Formula; Method; Remark; Electron barrier [eV]
amorphous Ca0.7Ga0.3O1.15 on 4H-SiC; ML-r2SCAN with hybrid band edges; "a learned potential made the glass; this method failed a lab check"; -0.55